According to ML-r²SCAN+rVV10, amorphous Pd55Zr45 oxide (remark: a learned potential made the glass) has a ρ of 5.80 g/cm3.
At the ML-r²SCAN+U level, Li3Pb2PuO6 (C2/m) shows an E_form of -2.08 eV/atom.
At the ML-r²SCAN level, the (001) facet of tetragonal HfCo12Ga3 (P4/mmm) shows a surface energy σ of 2.04 J m⁻².
According to ML-r²SCAN, the (103) facet of tetragonal NdRh2Ge2 (I4/mmm) has a surface energy σ of 1.27 J m⁻².
According to ML-GGA-PBEsol, Ba2Pd2Ge (Fdd2) has an electron-phonon resistivity at 300 K of 141 μΩ·cm.
At the ML-r²SCAN level, tetragonal BaYCdO4 (I4mm) shows an estimated bandgap energy of 0.00 eV.
At the ML-r²SCAN+rVV10 with HSE06 band edges level, Os(0001) on Li2O(110) (antifluorite structure) shows an n-SBH of 3.74 eV.
At the ML-HSE level, monoclinic La3SnO3 (C2/m) shows an estimated bandgap energy of 0.07 eV.
At the ML-r²SCAN+rVV10 with HSE06 band edges level, the Ta2Te3(20-1)/TlInSe2(110) contact (remark: this method failed a lab check) shows an n-SBH of 0.94 eV.
At the ML-r²SCAN level, the (10-10) facet of hexagonal LaPd2Ga3 (P6/mmm) shows a surface energy σ of 1.14 J m⁻².
According to ML-r²SCAN, NbY on amorphous HfO2 (remark: a learned potential made the glass) has a work per unit area to separate the interface without relaxation of 3.54 J m⁻².
According to ML-r²SCAN with HSE06 band edges, InBi on c-BN(001) (remark: this method failed a lab check) has an n-SBH of 3.32 eV.
At the ML-r²SCAN+rVV10 with HSE06 band edges level, Ba(110) in contact with KCl(110) shows an n-SBH of 0.78 eV.
At the ML-r²SCAN+rVV10 level, monolayer ZrSe3 on ZrSiS shows an energy per unit area to separate the interface into unrelaxed slabs of 0.36 J m⁻².
According to ML-r²SCAN, tetragonal PbSr2Ca2F10 (I4/mmm) (remark: without LO-TO splitting) has a highest phonon wavenumber at q = 0 (without LO–TO splitting) of 374 1/cm.
According to ML-r²SCAN+rVV10, W(110) in contact with rutile-type GeO2(110) (remark: this method failed a lab check) has a reversible work per unit area to separate the interface into two free surfaces of 2.04 J m⁻².
At the ML-r²SCAN level, a crystalline Ti3WN4 gate electrode on amorphous Al2O3, interfacial oxygen 4.5 nm⁻² (remark: a learned potential made the glass) shows a work per unit area to separate the interface without relaxation of 3.89 J m⁻².
According to ML-r²SCAN+rVV10, monoclinic AlNSeCl3 (P2_1/c) has a hole effective mass of 6.5 m_0.
According to ML-r²SCAN, a-Zr20Ge14P66 (remark: a learned potential made the glass) has a static relative permittivity εr of 19.2.
At the ML-r²SCAN+rVV10 level, the (10-2) facet of monoclinic Sc6C3P (P2_1/m) shows a surface energy σ of 1.45 J m⁻².
At the ML-r²SCAN+rVV10 level, a-Al19Ge13Te52S16 (remark: a learned potential made the glass) shows a Young's modulus (Y) of 25.3 GPa.
According to ML-r²SCAN+rVV10, Pm-3m Ti3InN(111) on Fddd TiGe2(010) (remark: this method failed a lab check) has a work per unit area to separate the interface into two free surfaces of 3.37 J m⁻².
According to ML-r²SCAN, cubic Ta7Mn2N9 (Fm-3m) has a G-modulus of 165 GPa.
At the ML-r²SCAN with HSE06's shift level, a-(SiO2)0.68(ZrO2)0.19(GeO2)0.13 (remark: a learned potential made the glass; this method failed a lab check) shows an estimated Tauc bandgap Eg of 6.04 eV.